Machine-learning estimates, not calculations

ML-predicted HSE predicts that migration of the Mn interstitial in diamond-cubic Ge (q = +2) has a migration barrier of 0.53 eV.
ML-HSE gives Cu in an interstitial position adjacent to Cu in an interstitial position in α-quartz SiO2 (#154) (remark: shallow levels aren't counted) a (2-/0) defect level above the top of the valence band of 7.12 eV.